Estimated by a model fitted to DFT

formula & functional & remark & work of separation [J/m²] \\
\hline
cubic Cu3Au(111)/monoclinic ZrSe3(001) junction & ML-estimated r2SCAN+rVV10 & this method failed a lab check: work of separation & 1.1 \\
hexagonal TaB2(10-11)/orthorhombic MoP2(111) junction & ML-estimated r2SCAN+rVV10 & - & 2.16 \\